# Properties predicted by machine learning for real and hypothetical materials (not first-principles results)

With ML-r²SCAN+U, we obtain for FeAgCsF6 [Pnma] (remark: without LO-TO splitting) a highest-frequency Γ mode without LO–TO splitting of 558 cm-1. With ML-r²SCAN, we obtain for Li2Zr2TePbO10 [Fm-3m] (remark: without LO-TO splitting) a highest-frequency Γ mode without LO–TO splitting of 793 cm-1. Calculations on ZrBiGe2O8 [I-4m2] with ML-r²SCAN+U (remark: without LO-TO splitting) yield a highest-frequency Γ mode without LO–TO splitting of 834 cm-1. With ML-r²SCAN, we obtain for TiCaLi2O4 [Pmn2_1] (remark: without LO-TO splitting) a highest-frequency Γ mode without LO–TO splitting of 785 cm-1. With ML-r²SCAN+rVV10, we obtain for GaTlBr4 [P2_1/c] (remark: without LO-TO splitting) a highest-frequency Γ mode without LO–TO splitting of 279 cm-1. Calculations on URhLaO6 [C2/m] with ML-r²SCAN+U (remark: without LO-TO splitting) yield a highest-frequency Γ mode without LO–TO splitting of 707 cm-1. Calculations on Te2O3 [R-3] with ML-r²SCAN+rVV10 (remark: without LO-TO splitting) yield a highest-frequency Γ mode without LO–TO splitting of 685 cm-1. Calculations on ZnMgSrN2 [Cmc2_1] with ML-r²SCANh (remark: without LO-TO splitting) yield a highest-frequency Γ mode without LO–TO splitting of 586 cm-1. Calculations on MnNiO3 [R-3] with ML-PBEsol+U (remark: without LO-TO splitting) yield a highest-frequency Γ mode without LO–TO splitting of 662 cm-1. Calculations on CuPuSr2As2O11 [P-4m2] with ML-r²SCAN (remark: without LO-TO splitting) yield a highest-frequency Γ mode without LO–TO splitting of 859 cm-1. With ML-r²SCAN, we obtain for Na2MgHfS4 [P2/m] (remark: without LO-TO splitting) a highest-frequency Γ mode without LO–TO splitting of 343 cm-1. Calculations on Bi2Sr3P4 [P2_1] with ML-r²SCAN (remark: without LO-TO splitting) yield a highest-frequency Γ mode without LO–TO splitting of 324 cm-1. With ML-r²SCAN, we obtain for Pt2Li5H9 [I4/mcm] (remark: without LO-TO splitting) a highest-frequency Γ mode without LO–TO splitting of 2119 cm-1. With ML-HSEsol, we obtain for PbSr3Se4 [Pmmm] (remark: without LO-TO splitting) a highest-frequency Γ mode without LO–TO splitting of 163 cm-1. Calculations on Bi14Co3Ti8TaLa6 [P-4m2] with ML-r²SCAN (remark: without LO-TO splitting) yield a highest-frequency Γ mode without LO–TO splitting of 246 cm-1. With ML-r²SCAN, we obtain for SrTe2O5 [P2_1/c] (remark: without LO-TO splitting) a highest-frequency Γ mode without LO–TO splitting of 792 cm-1. Calculations on HgGe3Si4As2 [P-3m1] with ML-r²SCAN+rVV10 (remark: without LO-TO splitting) yield a highest-frequency Γ mode without LO–TO splitting of 456 cm-1. With ML-r²SCAN, we obtain for AlCu3LiSbO6 [P6_322] (remark: without LO-TO splitting) a highest-frequency Γ mode without LO–TO splitting of 778 cm-1. Calculations on Pb2CuAl5Li2O12 [P2/m] with ML-r²SCAN (remark: without LO-TO splitting) yield a highest-frequency Γ mode without LO–TO splitting of 853 cm-1. With ML-r²SCAN, we obtain for Sr2K2Te3 [R-3m] (remark: without LO-TO splitting) a highest-frequency Γ mode without LO–TO splitting of 144 cm-1. Calculations on SrB2C2H10 [P-1] with ML-r²SCAN+rVV10 (remark: without LO-TO splitting) yield a highest-frequency Γ mode without LO–TO splitting of 3334 cm-1. With ML-r²SCAN, we obtain for Ca2TiO3F2 [Pbcn] (remark: without LO-TO splitting) a highest-frequency Γ mode without LO–TO splitting of 811 cm-1. With ML-r²SCAN, we obtain for W4Nb3YTlK3O24 [P2] (remark: without LO-TO splitting) a highest-frequency Γ mode without LO–TO splitting of 957 cm-1. With ML-r²SCAN, we obtain for Zn6Sc3PuSi2 [P1] (remark: without LO-TO splitting) a highest-frequency Γ mode without LO–TO splitting of 318 cm-1. Calculations on CuAcS2 [Pnma] with ML-r²SCAN (remark: without LO-TO splitting) yield a highest-frequency Γ mode without LO–TO splitting of 337 cm-1. With ML-r²SCAN, we obtain for Os2W3O16Te2 [C2/c] (remark: without LO-TO splitting) a highest-frequency Γ mode without LO–TO splitting of 944 cm-1. Calculations on MoZn3O6 [P31m] with ML-r²SCAN (remark: without LO-TO splitting) yield a highest-frequency Γ mode without LO–TO splitting of 899 cm-1. With ML-r²SCAN+rVV10, we obtain for SiAs2Te4 [P42/m] (remark: without LO-TO splitting) a highest-frequency Γ mode without LO–TO splitting of 383 cm-1. With ML-r²SCAN+rVV10, we obtain for Ca4RaTe5 [I4/mmm] (remark: without LO-TO splitting) a highest-frequency Γ mode without LO–TO splitting of 201 cm-1. Calculations on V2TaO6 [Amm2] with ML-r²SCAN+U (remark: without LO-TO splitting) yield a highest-frequency Γ mode without LO–TO splitting of 809 cm-1. With ML-r²SCANh, we obtain for In2BaSiS6 [P1] (remark: without LO-TO splitting) a highest-frequency Γ mode without LO–TO splitting of 541 cm-1. With ML-r²SCAN, we obtain for PdSiSe3 [C2/m] (remark: without LO-TO splitting) a highest-frequency Γ mode without LO–TO splitting of 470 cm-1.